Calculated results with some random noise added

Calculations on B(N)–Al(B) in h-boron nitride with approximate HSE06 yield a (+/0) donor level above the valence band of 1.14 eV.
Calculations on the Ca(La) defect in rhombohedral lanthanum aluminate in R-3c with approximate HSE06 yield a (0/-) acceptor level above the valence band of 0.52 eV.
With approximate HSE06, we obtain for La on Hf's site next to Ti on Hf's site in HfZrO4 in Pc (an ordered alloy) (remark: the host may rearrange around La_Hf–Ti_Hf(+1)) a (+/0) donor level above the valence band of 0.3 eV.
With approximate HSE06, we obtain for Si on Zr's site next to a vacancy of O in monoclinic ZrO2 in P21/c a (2+/0) transition level above the valence band of 3.92 eV.
With approximate HSE06, we obtain for the Y(Ca) defect in calcium fluoride (CaF2) in Fm-3m (remark: the host may rearrange around Y_Ca(-1)) a (+/-) transition level above the valence band of 8.59 eV.
Calculations on V(Ge)–Si(Ge) in alpha-quartz germanium dioxide with approximate HSE06 (remark: the host may rearrange around Si_Ge–v_Ge(-2); Si_Ge–v_Ge(-4) may not be converged; Si_Ge–v_Ge can rearrange into a lower defect) yield a (2-/4-) transition level above the valence band of 4.64 eV.
Calculations on V(Zn)–Ag(Zn) in wurtzite zinc oxide with approximate HSE06 yield a (-/2-) double acceptor level above the valence band of 1.38 eV.
With approximate HSE06, we obtain for Zr on Ga's site next to interstitial O in β-Ga2O3 in C2/m a (+/-) transition level above the valence band of 1.96 eV.
With approximate HSE06, we obtain for the V(Al) defect in zinc-blende aluminum arsenide in F-43m (remark: v_Al(+1) can rearrange into a lower defect; v_Al can rearrange into a lower defect) a (+/0) donor level above the valence band of 0.23 eV.
With approximate HSE06, we obtain for H(i)–P(N) in wurtzite gallium nitride a (+/-) transition level above the valence band of 3.07 eV.
Calculations on C(i)–P(C) in 4H-silicon carbide in P63mc with approximate HSE06 (remark: P_C–C_i(+3) has rearranged away from the named sites) yield a (3+/2+) triple donor level above the valence band of 0.87 eV.